1. triclinic Ag-Zn-Al compound Ag3Zn2Al3 (P-1, #2): ML-r²SCAN ΘD 272 K
2. P4/nmm Ba2OTe(001) on P21/c Ba3P14(011): ML-r2SCAN+rVV10 closest atomic contact across the interface 3.1 Å
3. monoclinic BiMgTiO5 (bismuth magnesium titanium oxide) (P2_1/c, #14): ML-r²SCAN spectral reflectance R(λ) at 450 nm 15 %
4. film of Pd(111) on ruthenium diboride-structured RuB2(110): ML-r2SCAN+rVV10 equilibrium interface separation deq 1.8 Å